Surrogate-model predictions

ML-r2SCAN run on ZnSe [F-43m], interstitial Ge diffusion, zinc-blende, charge +4 finished: long-range migration barrier = 1.62 eV
surrogate HSE06 run on α-Al2O3, P on Al's site next to interstitial H (remark: shallow levels aren't counted) finished: ε(+3/+1) referenced to the valence band edge = 3.68 eV
ML-estimated r2SCAN run on YF3 [Pnma], interstitial Sn atom [+2], orthorhombic finished: kinetic barrier to long-range diffusion = 1.45 eV
surrogate HSE06 run on In0.5Ga0.5As, with In and Ga in alternate (001) planes (the real alloy is mostly random), B on the In sublattice in the first coordination shell of a single B atom replacing Ga finished: binding energy (positive if they attract) (B_Ga(0) + B_In(0) → B_Ga–B_In(0)) = -0.22 eV